Estimates for ideal, clean interfaces

crystal, functional, remark, interfacial work of separation [J m⁻²]
CuGaSe2(110) on top of NaI(110), ML-estimated r²SCAN+rVV10, -, 0.25
SrTl(111) on top of ThRh3(111), ML-estimated r²SCAN+rVV10, -, 2.75
Rh2P(100) on top of Rh(100), ML-estimated r²SCAN+rVV10, -, 5.49
Ag2F(10-10) on top of AgCoO2(10-10), ML-estimated r²SCAN+rVV10, this method failed a lab check: work of separation, 1.11
Zr(0001)/Nb2C(01−11) stack, ML-estimated r²SCAN+rVV10, "this method has passed no lab check, and failed one on pairs that react", 4.02
Ir2P(111) on top of Ti5Se4(110), ML-estimated r²SCAN+rVV10, -, 2.06
Sn(110) on top of AlB2(10-12), ML-estimated r²SCAN+rVV10, -, 1.35
V(100) on top of SiC2N4(100), ML-estimated r²SCAN+rVV10, this method failed a lab check: work of separation, 2.9
Nb3Se4(10-10) on top of t-ZrO2(100), ML-estimated r²SCAN+rVV10, this method failed a lab check: work of separation, 1.55
La(001)/YTaO4(010) stack, ML-estimated r²SCAN+rVV10, this method failed a lab check: a work of adhesion's change between two substrates, 1.2
In(110) on top of HfGeO4(001), ML-estimated r²SCAN+rVV10, this method failed a lab check: work of separation, 0.46
Pm-3m CsAu(100) on Pm-3m BaZrO3(100), ML-estimated r²SCAN+rVV10, -, 0.63